Predictions of a model fitted to DFT

ML-DFT-r2SCAN predicts that Sc2CuAs [Pmmn] has a bulk elastic modulus of 92 GPa.

ML-r2SCAN with HSE06 band edges predicts that the phosphorus self-interstitial in Ta4P2W4O27 [P212121] (remark: further charges may be stable) has a trap level E_t − E_v (+1/0) of 3.6 eV.

ML-r2SCAN+D3 predicts that a-Ge–Si–Sb–Se (6 at.% Ge, 11 at.% Si, 28 at.% Sb and 55 at.% Se) (remark: a learned potential made the glass) has an energy of formation (E_form) of -0.2 eV atom⁻¹.

ML-DFT-HSE06 predicts that zircon-type NbBO4 (101) (from the bulk band edges) has an ionization potential (IP) of 8.0 eV.

ML-r2SCAN+rVV10 predicts that Pd2PtBi [Cmmm] has a shear modulus of elasticity of 32 GPa.

ML-DFT-HSE06 gives PbSb2B6Si6Te [P3] an estimated band gap E_g of 0.4 eV.

ML-DFT-r2SCAN predicts that Pb on F-terminated diamond(001) has an interface energy of -3.5 J m⁻².

ML-DFT-HSE06 predicts that YInSe2 [R3m] has an estimated band gap E_g of 0.9 eV.